Estimated by a model fitted to DFT

When Lu(101̄0) grown on SrNbO₃(010) is calculated with ML-r²SCAN+rVV10, the work of separation is 2.4 J/m².
When LiBr(110) grown on SrTa₂O₆(100) is calculated with ML-r²SCAN+rVV10, the work of separation is 1.05 J/m².